Surrogate-model predictions

ML-estimated HSE06 hybrid DFT predicts that interstitial vanadium complexed with an iron substitutional on hafnium in baddeleyite-type HfO2 has a binding energy (positive if they attract) (Fe_Hf(-2) + vanadium_i(+1) → Fe_Hf–vanadium_i(-1)) of 1.62 eV.
estimated HSE06 hybrid DFT gives a hafnium substitutional on gallium complexed with a fluorine substitutional on arsenic in ZB GaAs a binding energy (positive if they attract) (F_As(-2) + Hf_Ga(+1) → F_As–Hf_Ga(-1)) of 1.59 eV.
ML-HSE06 hybrid DFT predicts that substitutional palladium complexed with substitutional palladium in diamond cubic Si (Fd-3m, no. 227) has a binding energy (positive if they attract) (Pd_Si(0) + Pd_Si(+1) → Pd_Si–Pd_Si(+1)) of 1.19 eV.
ML-predicted HSE06 hybrid DFT predicts that interstitial oxygen complexed with an aluminum substitutional on silicon in beta-Si3N4 has a binding energy (positive if they attract) (Al_Si(-1) + O_i(0) → Al_Si–O_i(-1)) of 0.37 eV.
ML-HSE06 hybrid DFT gives interstitial sodium complexed with an aluminum substitutional on zirconium in monoclinic ZrO2 (P21/c, no. 14) a binding energy (positive if they attract) (between neutral defects) of 5.18 eV.
estimated HSE06 hybrid DFT predicts that Ti on In's site next to Zr on Ga's site in InGaZnO4 (P2/m) (an ordered alloy) has a binding energy (positive if they attract) (Ti_In(+1) + Zr_Ga(+1) → Ti_In–Zr_Ga(+2)) of -0.12 eV.
surrogate HSE06 hybrid DFT gives interstitial chromium complexed with a bismuth substitutional on carbon in zinc-blende SiC a binding energy (positive if they attract) (Bi_C(+1) + Cr_i(+1) → Bi_C–Cr_i(+2)) of -0.13 eV.
ML-estimated HSE06 hybrid DFT gives an oxygen interstitial complexed with interstitial lithium in anatase (TiO2) a binding energy (positive if they attract) (Li_i(+1) + O_i(-2) → Li_i–O_i(-1)) of 0.48 eV.
ML-estimated HSE06 hybrid DFT gives an oxygen vacancy defect complexed with an oxygen antisite on the indium site in cubic In2O3 a binding energy (positive if they attract) (O_In(+1) + v_O(+2) → O_In–v_O(+3)) of 0.62 eV.
ML-predicted HSE06 hybrid DFT gives a bromine substitutional on nitrogen complexed with a boron substitutional on gallium in wurtzite GaN a binding energy (positive if they attract) (B_Ga(0) + Br_N(+2) → B_Ga–Br_N(+2)) of 1.09 eV.
estimated HSE06 hybrid DFT gives a tungsten substitutional on lanthanum complexed with a carbon substitutional on oxygen in hexagonal La2O3 a binding energy (positive if they attract) (C_O(+4) + W_La(+1) → C_O–W_La(+5)) of 1.12 eV.
estimated HSE06 hybrid DFT predicts that Se on As's site next to Ta on Ga's site in CuAu-I ordered InGaAs2 (P-4m2) (an ordered alloy) has a binding energy (positive if they attract) (Se_As(+1) + Ta_Ga(+1) → Se_As–Ta_Ga(+2)) of -0.22 eV.
ML-estimated HSE06 hybrid DFT predicts that a tellurium substitutional on nitrogen complexed with a chlorine substitutional on nitrogen in wurtzite AlN (P63mc, no. 186) has a binding energy (positive if they attract) (Cl_N(0) + Te_N(+1) → Cl_N–Te_N(+1)) of 0.44 eV.
ML-estimated HSE06 hybrid DFT predicts that Sr on Si's site next to interstitial K in α-quartz SiO2 (P3221) has a binding energy (positive if they attract) (Fermi level at the conduction band's bottom) of 0.31 eV.
surrogate HSE06 hybrid DFT gives substitutional phosphorus complexed with substitutional hafnium in diamond-cubic Ge (Fd-3m, no. 227) a binding energy (positive if they attract) (Hf_Ge(0) + P_Ge(+1) → Hf_Ge–P_Ge(+1)) of 0.35 eV.
ML-HSE06 hybrid DFT predicts that a zinc substitutional on gallium complexed with an yttrium substitutional on gallium in β-Ga2O3 has a binding energy (positive if they attract) (Y_Ga(0) + Zn_Ga(-1) → Y_Ga–Zn_Ga(-1)) of 0.07 eV.